A fitted model's guesses (not simulated directly)

intermetallic ScMgIrZn (space group F-43m, no. 216) | ML-DFT (r2SCAN) | average interband ε₂ between 800 and 2500 nm: 33.1
In<sub>8</sub>Bi<sub>3</sub>SbPd<sub>32</sub> (space group P2<sub>1</sub>/c, no. 14) | ML-DFT (r2SCAN) | average interband ε₂ between 800 and 2500 nm: 49.4
Sc<sub>5</sub>AsS<sub>4</sub> (space group C2/m, no. 12) | ML-r2SCAN+rVV10 | average interband ε₂ between 800 and 2500 nm: 5.2
intermetallic DySc<sub>3</sub>Ga<sub>4</sub>Fe<sub>4</sub> (space group Pnma, no. 62) | ML-DFT (r2SCAN) | average interband ε₂ between 800 and 2500 nm: 37.4
intermetallic ScCoIn<sub>2</sub> (space group Cmcm, no. 63) | ML-DFT (r2SCAN) | average interband ε₂ between 800 and 2500 nm: 28.5
intermetallic LaSn<sub>2</sub>Ag<sub>2</sub>In<sub>2</sub> (space group R-3m, no. 166) | ML-DFT (r2SCAN) | average interband ε₂ between 800 and 2500 nm: 40.2
La3EuMgZn9In (space group I-42m) | ML-DFT (r2SCAN) | average interband ε₂ between 800 and 2500 nm: 46.3
Y<sub>3</sub>Ga<sub>7</sub>CuBAu<sub>9</sub> (space group Pnma, no. 62) | ML-DFT (r2SCAN) | average interband ε₂ between 800 and 2500 nm: 45.0
intermetallic Sr<sub>2</sub>Pb<sub>3</sub>Y (space group P-3m1, no. 164) | ML-DFT (r2SCAN) | average interband ε₂ between 800 and 2500 nm: 30.7
Cu<sub>8</sub>Ge<sub>2</sub>S (space group C2/m, no. 12) | ML-DFT (r2SCAN) | average interband ε₂ between 800 and 2500 nm: 40.0
PtLa7Cl12 (space group R-3) | ML-r2SCAN+rVV10 | average interband ε₂ between 800 and 2500 nm: 5.7
SrCu2Ge2 (space group P4/nmm) | ML-DFT (r2SCAN) | average interband ε₂ between 800 and 2500 nm: 28.2
Na3AuGa2 (space group Fd-3m) | ML-DFT (r2SCAN) | average interband ε₂ between 800 and 2500 nm: 37.6
Cu<sub>2</sub>SbGa (space group P4/mmm, no. 123) | ML-DFT (r2SCAN) | average interband ε₂ between 800 and 2500 nm: 36.1
BaCaTaSn (space group F-43m) | ML-DFT (r2SCAN) | average interband ε₂ between 800 and 2500 nm: 18.5
intermetallic La<sub>2</sub>Ni<sub>4</sub>GaSn<sub>3</sub> (space group P-3m1, no. 164) | ML-DFT (r2SCAN) | average interband ε₂ between 800 and 2500 nm: 27.3